Crystal & Symmetry & Functional & Drude plasma frequency calculated with r2SCAN [eV] \\
\hline
AcHf$_3$Co$_5$B$_4$ & P6/mmm & ML-r2SCAN & 2.84 \\